amorphous Sn51Ge26Bi23 oxide by ML-r2SCAN with HSE06's shift (remark: a learned potential made the glass; this method failed a lab check) => predicted band gap energy by the Tauc method 3.09 eV